Estimates, from a fitted model

For each compound: ML-estimated band gap [eV]; ML-estimated Debye temperature [K]; ML-estimated shear modulus [GPa]; ML-estimated point of fusion [K]
BiOBr₀.₁₉I₀.₈₁ | 1.71 150 20.0 910
Ge₀.₂Sn₀.₈S | 1.28 223 19.6 950
Tl₀.₀₀₅OPb₀.₉₉₅ | 2.24 159 16.0 1110
GdNaSe₂ | 3.02 235 24.3 1669
aluminum molybdate (Al₂Mo₃O₁₂) | 3.96 410 32.4 1274
B₅Br₃O₉Sb₂ | 3.90 261 15.4 784
Co₂O₂₁Sb₆Te₂ | 2.68 417 59 1348
Ba3PrW2O9 | 1.16 340 54 2039
Zn0.25In0.75As0.7S0.3 | 0.93 251 28.0 1291
BaHf0.23Sn0.77O3 | 3.99 494 98 2164
TlV₀.₀₄Fe₁.₉₆S₃ [P2₁/m] | 0.78 201 14.1 1078
Bi₂Se₅Zn₂ | 1.06 190 18.8 1031
Ag2As1.5P0.5O7 | 1.63 285 22.6 952
K₁.₉₆N₀.₀₄AgSb | 1.28 159 8.6 857
Ge₀.₈₅P₀.₁₅Te | 0.84 194 16.7 772
LiCl₀.₉₈F₀.₀₂ | 9.16 414 21.3 864